Within ML-HSE06, ScSe<sub>5</sub> (space group R32) is found to have a predicted energy gap of 0.00 eV.
Within ML-r2SCAN, Ca<sub>3</sub>WO<sub>6</sub> (tricalcium tungstate) (space group Ia-3) is found to have a ΔH<sub>f</sub> of -3.06 eV/atom.